A fitted model's guesses for materials that may not exist

Calculations on the (131) surface of Ti63Ga (Fmm2) with ML-r2SCAN yield a surface formation energy of 2.08 J/m2.